# Properties predicted by machine learning for possibly hypothetical materials

[ML-r2SCAN meta-GGA] Zr7Ti4Mo2Os4Ru in C2, (110) surface: work function Φ = 3.50 eV
[ML-r2SCAN meta-GGA] Ba₃Ir₂Al₉ in Immm, #71: bulk modulus B_0 = 58 GPa
[ML-r²SCAN with HSE06 band edges] Cd₈TeSe₇ in F4̄3m, #216, Co at an interstitial site (Coᵢ), in the growth limit that most favours this defect (remark: further charges may be stable): formation energy for E_F in the middle of the band gap = 1.11 eV
[ML-r2SCAN meta-GGA] largely disordered Ag₃Pb deposited on a-HfO₂, with 4.5 interfacial O atoms per nm² (remark: a learned potential made the glass): unrelaxed work of separation = 2.65 J/m2